Surrogate-model predictions

Compound, Method, Remark, Ideal work of separation [J m⁻²]
Mo₃Ge(111) grown on InS(101), surrogate r2SCAN+rVV10, this method failed a lab check: work of separation, 2.46
ThN(100) grown on K₂Se₃(010), surrogate r2SCAN+rVV10, this method failed a lab check: work of separation, 2.6
Fm-3m ThN(100) on R-3m KPrO2(10-14), surrogate r2SCAN+rVV10, this method failed a lab check: work of separation, 1.43
Fm-3m LaMg3(100) on Fm-3m BaF2(111), surrogate r2SCAN+rVV10, this method failed a lab check: work of separation, 0.63
P63/mmc TiSe(10-10) on R3m NiS(10-11), surrogate r2SCAN+rVV10, -, 1.39
RbTmS₂(0001) grown on Ag₂BaSnSe₄(010), surrogate r2SCAN+rVV10, -, 0.34
LaH₂(111) grown on Ti₄O₅(100), surrogate r2SCAN+rVV10, -, 2.27
Pd₂Si(10-10) grown on SrIn₂P₂(0001), surrogate r2SCAN+rVV10, this method failed a lab check: work of separation, 2.34
La₂O₂Se(0001) grown on SrMoO₄(101), surrogate r2SCAN+rVV10, -, 0.78
Pbcn V2C(010) on Cmcm CaTi2O4(001), surrogate r2SCAN+rVV10, -, 3.48
Pm-3m ScAl3(100) on Fm-3m ErAs(100), surrogate r2SCAN+rVV10, -, 1.78
Cu₃Al(001) grown on Nb₃Ge(100), surrogate r2SCAN+rVV10, -, 3.19
LiGa(111) grown on CuPN₂(110), surrogate r2SCAN+rVV10, this method failed a lab check: work of separation, 1.95
Hf₃Ge(100) grown on CdP₂(100), surrogate r2SCAN+rVV10, this method failed a lab check: work of separation, 2.33
Bi₂Ru₂O₇(100) grown on Ag(110), surrogate r2SCAN+rVV10, -, 1.39
Cmcm ZrGe2(001) on Fddd Sc2S3(001), surrogate r2SCAN+rVV10, this method failed a lab check: work of separation, 0.85